Approximate values from a learned model for materials that may not exist

| formula | method | remark | interfacial cleavage energy [J m⁻²] |
|---|---|---|---|
| film of magnesium(0001) on strontium molybdate(IV) (110) | ML-r2SCAN+rVV10 | this method failed a lab check | 1.51 |
| Al(111) on Pd2Si(0001) (Fe2P structure) | ML-r2SCAN+rVV10 | this method failed a lab check | 2.66 |
| film of zinc(0001) on Pb-terminated lead titanate (100) | ML-r2SCAN+rVV10 | this method failed a lab check | 0.58 |
| film of zirconium(0001) on tungsten disilicide (001) | ML-r2SCAN+rVV10 | this method failed a lab check | 4.39 |
| film of CuZn(110) on lithium oxide (110) | ML-r2SCAN+rVV10 | this method failed a lab check | 1.03 |
| Ca(111) on HfN(001) (rock salt structure) | ML-r2SCAN+rVV10 | this method failed a lab check | 1.48 |
| film of lead(111) on yttrium tantalate (−111) | ML-r2SCAN+rVV10 | this method failed a lab check | 0.38 |
| film of silver(111) on lithium oxide (110) | ML-r2SCAN+rVV10 | this method failed a lab check | 0.81 |
| film of CuPd(110) on tantalum carbide (001) | ML-r2SCAN+rVV10 | this method failed a lab check | 2.87 |
| film of copper(111) on B-terminated aluminum diboride (10−14) | ML-r2SCAN+rVV10 | this method failed a lab check | 2.90 |
| film of aluminum(001) on polar orthorhombic hafnia-type zirconia(100) | ML-r2SCAN+rVV10 | this method failed a lab check | 1.27 |
| film of CuZn(110) on yttrium fluoride (111) | ML-r2SCAN+rVV10 | this method failed a lab check | 0.49 |
| Mg(0001) on WO3(001) (monoclinic tungsten trioxide structure) | ML-r2SCAN+rVV10 | this method failed a lab check | 2.24 |
| Au(111) on MoSi-ended Mo5Si3(110) (W5Si3 structure) | ML-r2SCAN+rVV10 | this method failed a lab check | 3.08 |
| film of silver(001) on YLF(112) | ML-r2SCAN+rVV10 | this method failed a lab check | 0.41 |
| film of AgMg(110) on magnesium titanate (10−14) | ML-r2SCAN+rVV10 | this method failed a lab check | 1.05 |